# ML estimates for real and hypothetical materials (not first-principles results)

- cesium aluminum iron telluride Cs₂AlFeTe₄ in #9: ML-r2SCAN+rVV10 distance to the next valence band of its spin 0.018 eV
- strontium titanium cadmium arsenide Sr₃Ti₂Cd₂As₄ in #164, Va_Cd⁰, Cd-rich chemical potentials: ML-r2SCAN change of net moment -0.02 μB
- intermetallic ScMg₃ in #194: ML-r2SCAN states at the Fermi level 0.73 per eV per atom
- Hf4TiC4 in I4/m: ML-r2SCAN volume 13.4 Å³ per atom
- B₂CoGeO₆ in #148: ML-r2SCAN+U highest phonon frequency 1407 cm-1
- strontium chromium fluoride SrCrF₅ in #19, absolute temperature 300 K: ML-r2SCAN+U median free path (heat carriers) 5.2 nm
- intermetallic Cs₄RbNaBi₂ in #187: ML-r2SCAN+rVV10 shifted to the HSE06 gap predicted onset above band gap 0.417 eV
- intermetallic ZrPdIrMo in #119: ML-r2SCAN elastic constant (C44) 108.1 GPa
- manganese bismuth sulfide MnBi₂S₆ in #162: ML-r2SCAN+U distance to the next conduction band of its spin 0.12 eV
- cobalt indium phosphide Co₃In₃P₄ in #4: ML-r2SCAN+rVV10 cohesive energy 4.00 eV/atom
- Tb2O2(CrO4) in C2/c, at 300 K: ML-r2SCAN tunnelling percent of conductivity 18.0
- F₁₂IrNa₂NiSn in #2: ML-r2SCAN shifted to the HSE06 gap onset of direct absorption at 1 per μm 2.58 eV